Estimated by a model fitted to DFT

At the ML-predicted HSE06 level, an Al atom occupying a Hf lattice site complexed with an As atom occupying an O lattice site in monoclinic hafnium(IV) oxide shows an association energy ((Al_Hf-As_O)^{4+} formed from Al_Hf^{-} + As_O^{5+}, isolated defects minus complex) of 3.75 eV.